| crystal | symmetry | case | functional | remark | result |
|---|---|---|---|---|---|
| PbSnO3/BaHf0.75Ti0.25O3 on SrHfO3(001) | - | - | an ML model of a dielectric-dependent hybrid+SOC | this method failed a lab check | hole barrier from the first layer into the second 0.67 eV |
| cubic MnCaCs2F6 | Fm-3m | - | ML-r²SCAN+U+rVV10 | without LO-TO splitting | highest zone-center phonon 443 cm-1 |
| single-layer ZrSe2/Cd(0001) interface | - | - | ML-r²SCAN+rVV10 with HSE06 band edges | this method failed a lab check | electron barrier 0.21 eV |
| hexagonal CdS(11-20)/GeS(001) interface | - | - | ML-r²SCAN+rVV10 with HSE06 band edges | - | valence offset (film less substrate) -1.27 eV |
| InAs/AlP interface on AlAs0.0625Sb0.9375(001) | - | - | ML-HSE06+SOC | this method failed a lab check | hole barrier from the first layer into the second 0.33 eV |
| Gd2BiO2(101) contact to SrF2(110), lattice match 2 | - | - | ML-r²SCAN+rVV10 with HSE06 band edges | this method failed a lab check; 4f levels left out | electron barrier 2.08 eV |
| RbBr6At | I-42d | - | ML-r²SCAN+rVV10 | - | hole mass 2.50 m_e |
| ScCu on a 4H-SiC(000-1) substrate | - | - | ML-r2SCAN | - | interface energy 1.02 J/m² |
| triclinic BaC3As3O9NH10 (10-1) | P-1 | - | ML-r2SCAN | - | surface energy 0.28 J/m2 |
| C4H6FKN2O6S | P-1 | - | ML-r2SCAN | - | formation energy -0.90 eV/atom |
| interface between Cu(111) and CaTiO3(001) | - | - | ML-r²SCAN+rVV10 | this method failed a lab check | work of separation 0.93 J/m² |
| Co3Si4 | Pnma | - | ML-PBEsol | - | resistivity at 300 K 25.6 μΩ cm |
| ZnCdTe (Zn content 6.25%)/HgCdTe (Hg content 43.75%) interface on CdTe(001) | - | - | ML-HSE06+SOC | this method failed a lab check | electron barrier from the first layer into the second -0.55 eV |
| monolayer SnO on ZrSiSe | - | - | ML-r²SCAN+rVV10 | - | unrelaxed work of separation 0.34 J/m² |
| orthorhombic bismuth selenide | Pnma | As_Bi defect | an ML model of the study of a defect (r²SCAN+rVV10, against HSE06's band edges) | further charges may be stable | defect's formation energy in mid-gap, under the growth that favours it 0.23 eV |
| rhombohedral WIn2N4 | R-3 | - | ML-r2SCAN | - | formation energy -0.19 eV/atom |